Crystal & Symmetry & Case & Method & Remark & Result \\
\hline
KNa2AsO4 & P3121 & - & ML-r²SCAN & - & rigidity modulus 23.3 GPa \\
orthorhombic ZrNbB3 & Cmcm, orthorhombic & - & ML-PBEsol & - & room-temperature resistivity 8.8 μΩ cm \\
monoclinic Gd2Mg7Zr3O16 & C2/c, monoclinic & - & ML-r2SCAN0 & - & high-frequency dielectric constant ε∞ 3.25 \\
interface between LaPt2 and InGaP2(001) & - & - & ML-r²SCAN & - & interface energy per unit area -0.05 J/m² \\
Na2Rb4Lu4O9 & C2/m & - & ML-HSE06 & - & estimated energy gap 4.65 eV \\
SrMg(110) on top of SrSiO3(11-1) & - & - & ML-r2SCAN+rVV10 with HSE06 band edges & this method failed a lab check & electron barrier height 0.84 eV \\
tetragonal LiBeGaAs2 & P-4m2, tetragonal & Ca_As, at the chemical potential limit most favorable to the defect & ML-r2SCAN+rVV10 with HSE06 band edges & further charges may be stable & formation energy ΔEf with the Fermi level at the center of the bandgap 3.12 eV \\
a-Ga50Se21Si7Te22 & - & - & ML-r2SCAN with HSE06's shift & a learned potential made the glass; this method failed a lab check & estimated Tauc gap energy ET 1.11 eV \\
orthorhombic ordered CeAtSe0.5S0.5 & Pma2, orthorhombic & - & ML-r2SCAN+rVV10 & - & CBM effective mass 14.2 m₀ \\
Al2O3/W3Cr interface & - & - & ML-r²SCAN & a learned potential made the glass; this method failed a lab check & effective work function 4.05 eV \\
K2CuNbSe4 & Fddd & W on Nb's site & an ML model of the study of a defect (r2SCAN+rVV10, against HSE06's band edges, with one trapped carrier's self-interaction removed) & further charges may be stable & E_f(defect) at EF = (EV + EC)/2 for the most favorable chemical potentials 0.32 eV \\
a-Te0.42Nb0.29Al0.29O2 & - & - & ML-r²SCAN & a learned potential made the glass & low-frequency dielectric constant 16.4 \\